These calculated values have been blurred a little, so none is exact

approximate HSE06 run on 3C-SiC [F-43m], complex of N in place of one C atom and P on the Si site finished: binding energy of the +2 complex = -1.31 eV